ML-PBE0 predicts that brownmillerite Sr₂ScGaO₅ has a predicted band gap Eg of 5.22 eV.
ML-DFT-HSE06 predicts that Cs₂H₂PtC₂ (P2₁/c, No. 14) has a predicted band gap Eg of 2.54 eV.
ML-DFT-HSE06 predicts that KNi₂S₂ (I4/mmm, No. 139) has a predicted band gap Eg of 0.00 eV.
ML-DD-r2SCANH with spin-orbit coupling predicts that CeCl₃·7H₂O (P1̄, No. 2) has a predicted band gap Eg of 6.28 eV.
ML-DFT-HSE06 predicts that MgAu₂SiTe₄ (I4̄2m, No. 121) has a predicted band gap Eg of 0.75 eV.
ML-DFT-HSE06 predicts that Na4Ir2As4H (P4/mnc) has a predicted band gap Eg of 0.00 eV.
an ML model of an optimally tuned hybrid with spin-orbit coupling predicts that K9BaMo5TcO24 (P1) has a predicted band gap Eg of 6.08 eV.
ML-DD-RSH-CAM with spin-orbit coupling gives LiBe₂(BO₃)F₂ (R32, No. 155) a predicted band gap Eg of 11.26 eV.
ML-DD-r2SCANH with spin-orbit coupling gives Co₂VO₃(PO₄) (Cm, No. 8) a predicted band gap Eg of 3.50 eV.
ML-DFT-HSE06 predicts that CuSn₁₂Ti₁₆Sb₃ (P1, No. 1) has a predicted band gap Eg of 0.00 eV.
ML-DFT-HSE06 gives C20H22Cl2N2O6PdS2 (P-1) a predicted band gap Eg of 3.37 eV.
ML-DFT-HSE06 predicts that TlLa₃O₅ (Pnma, No. 62) has a predicted band gap Eg of 3.27 eV.